Estimates for ideal, clean interfaces

[ML-estimated r2SCAN+rVV10] P4/mmm CuAu(110) on P63/mmc Co(10-10): work of separation W_sep = 3.12 J/m^2
[ML-estimated r2SCAN+rVV10] film of Pm-3m SrTl (110) on C2/m Pt3Si (10-1): work of separation W_sep = 2.52 J/m^2